Estimates for ideal, clean interfaces

compound & method & remark & result \\
\hline
cubic V$_{3}$Sn (111) with a trigonal IrGe$_{4}$ (0001) overlayer & ML-r2SCAN+rVV10 & - & work of separation (WoS) 3.83 J/m2 \\
orthorhombic Ca$_{2}$Ge (100) with a cubic V$_{3}$Ge (100) overlayer & ML-r2SCAN+rVV10 & this method failed a lab check: work of separation & work of separation (WoS) 1.82 J/m2 \\
cubic Ni$_{3}$Si (111) with an orthorhombic PdSi (101) overlayer & ML-r2SCAN+rVV10 & - & work of separation (WoS) 3.23 J/m2 \\
orthorhombic Bi$_{2}$TeO$_{6}$ (010) with a rhombohedral LaAlO$_{3}$ (01-12) overlayer & ML-r2SCAN+rVV10 & - & work of separation (WoS) 1.92 J/m2 \\
tetragonal MgF$_{2}$ (110) with a cubic Co (110) overlayer & ML-r2SCAN+rVV10 & this method failed a lab check: work of separation & work of separation (WoS) 0.65 J/m2 \\
Fm-3m Pd(111) on I4/mcm Ir3Si(110) & ML-r2SCAN+rVV10 & - & work of separation (WoS) 4.48 J/m2 \\
Ag (111) in contact with Si$_{3}$N$_{4}$ (0001) (α-silicon nitride type) & ML-r2SCAN+rVV10 & this method failed its lab check & interfacial cleavage energy 0.79 J/m2 \\
monoclinic Bi$_{2}$O$_{3}$ (10-1) with an orthorhombic ZnSb (100) overlayer & ML-r2SCAN+rVV10 & - & work of separation (WoS) 0.42 J/m2 \\
cubic YbHg (110) with an orthorhombic HfGe$_{2}$ (021) overlayer & ML-r2SCAN+rVV10 & - & work of separation (WoS) 1.93 J/m2 \\
tetragonal BaO$_{2}$ (001) with a hexagonal PtSb (10-10) overlayer & ML-r2SCAN+rVV10 & this method failed a lab check: work of separation & work of separation (WoS) 0.39 J/m2 \\
F-43m GaSb(111)A on Fm-3m PbS(111) & ML-r2SCAN+rVV10 & - & work of separation (WoS) 0.48 J/m2 \\
Pm-3m TiRe(100) on F-43m SiC(110) & ML-r2SCAN+rVV10 & this method failed a lab check: work of separation & work of separation (WoS) 5.1 J/m2 \\